Predictions of a model fitted to DFT (not simulated directly):

Calculations on ScCu on top of 3C-SiC(100) with ML-DFT (r2SCAN) yield an areal energy density of the interface of 1.06 J/m².